Properties predicted by machine learning for materials that may not exist (not calculations):

CaTiO$_{3}$(001) (Pnma) deposited on CaS(100) (Fm-3m)
functional: ML-r2SCAN+rVV10 with HSE06 band edges
valence offset (film less substrate): -2.0 eV

Fm-3m BaTe(100) on P3121 Se(10-10)
functional: ML-r2SCAN+rVV10 with HSE06 band edges
valence offset (film less substrate): 0.4 eV

ScPdSb(100) (F-43m) deposited on BaSnO$_{3}$(100) (Pm-3m)
functional: ML-r2SCAN+rVV10 with HSE06 band edges
valence offset (film less substrate): 3.4 eV

MgSe$_{2}$(100) (Pa-3) deposited on Ca$_{2}$Ge(001) (Pnma)
functional: ML-r2SCAN+rVV10 with HSE06 band edges
valence offset (film less substrate): -1.4 eV

Ba$_{2}$ZrS$_{4}$(001) (I4/mmm) deposited on Cs$_{2}$O(0001) (R-3m)
functional: ML-r2SCAN+rVV10 with HSE06 band edges
valence offset (film less substrate): -1.5 eV

Ge(100) (Fd-3m) deposited on TiS$_{3}$(10-1) (P2$_{1}$/m)
functional: ML-r2SCAN+rVV10 with HSE06 band edges
valence offset (film less substrate): 0.6 eV

I-4 ZnIn2Se4(100) on F-43m GaAs(100), fit 2
functional: ML-r2SCAN+rVV10 with HSE06 band edges
valence offset (film less substrate): -0.7 eV

I-42d CaGeN2(110) on P42/nmc Zn3P2(100), fit 2
functional: ML-r2SCAN+rVV10 with HSE06 band edges
valence offset (film less substrate): -1.5 eV

TiNiSn(110) (F-43m) deposited on NaHoS$_{2}$(0001) (R-3m)
functional: ML-r2SCAN+rVV10 with HSE06 band edges
remark: 4f levels left out
valence offset (film less substrate): 1.3 eV

BaWO$_{4}$(001) (I4$_{1}$/a) deposited on ScAuSn(110) (F-43m)
functional: ML-r2SCAN+rVV10 with HSE06 band edges
valence offset (film less substrate): -5.0 eV

TlErS$_{2}$(0001) (R-3m) deposited on RuS$_{2}$(100) (Pa-3)
functional: ML-r2SCAN+rVV10 with HSE06 band edges
remark: 4f levels left out
valence offset (film less substrate): 1.4 eV

Cu$_{3}$VSe$_{4}$(110) (P-43m) deposited on TiO$_{2}$(101) (I4$_{1}$/amd), lattice match 3
functional: ML-r2SCAN+rVV10 with HSE06 band edges
valence offset (film less substrate): 2.9 eV

YNiBi(110) (F-43m) deposited on Ga$_{2}$O$_{3}$(100) (C2/m)
functional: ML-r2SCAN+rVV10 with HSE06 band edges
valence offset (film less substrate): 4.1 eV

Pnma CaZrO3(010) on Fd-3m MgAl2O4(100)
functional: ML-r2SCAN+rVV10 with HSE06 band edges
valence offset (film less substrate): 0.8 eV

PbI$_{2}$(0001) (P6$_{3}$mc) deposited on Al$_{2}$O$_{3}$(100) (C2/m)
functional: ML-r2SCAN+rVV10 with HSE06 band edges
valence offset (film less substrate): 1.4 eV

AlInN$_{2}$(010) (Pmc2$_{1}$) [wurtzite (10-10)] deposited on PbSe(100) (Fm-3m)
functional: ML-r2SCAN+rVV10 with HSE06 band edges
valence offset (film less substrate): -1.6 eV

Pm-3m SrZrO3(110) on P-3m1 Ba5Nb4O15(0001)
functional: ML-r2SCAN+rVV10 with HSE06 band edges
valence offset (film less substrate): 0.2 eV

MgCl$_{2}$(0001) (P-3m1) deposited on Ta$_{2}$O$_{5}$(110) (C2/c)
functional: ML-r2SCAN+rVV10 with HSE06 band edges
valence offset (film less substrate): -2.0 eV

BeS(110) (F-43m) deposited on MgMoN$_{2}$(10-12) (P6$_{3}$/mmc)
functional: ML-r2SCAN+rVV10 with HSE06 band edges
valence offset (film less substrate): -2.1 eV

F-43m TiCoSb(110) on R-3m RbSmO2(10-14)
functional: ML-r2SCAN+rVV10 with HSE06 band edges
remark: 4f levels left out
valence offset (film less substrate): 2.9 eV

PbTiO$_{3}$(110) (Pm-3m) deposited on CuGaSe$_{2}$(110) (I-42d)
functional: ML-r2SCAN+rVV10 with HSE06 band edges
valence offset (film less substrate): -2.0 eV

CaMg$_{2}$Bi$_{2}$(0001) (P-3m1) deposited on TiO$_{2}$(110) (P4$_{2}$/mnm)
functional: ML-r2SCAN+rVV10 with HSE06 band edges
valence offset (film less substrate): 3.6 eV

CdAs$_{2}$(100) (I4$_{1}$22) deposited on BaSnO$_{3}$(100) (Pm-3m)
functional: ML-r2SCAN+rVV10 with HSE06 band edges
valence offset (film less substrate): 2.4 eV

SrO(100) (Fm-3m) deposited on GaN(0001)A (P6$_{3}$mc)
functional: ML-r2SCAN+rVV10 with HSE06 band edges
valence offset (film less substrate): -1.0 eV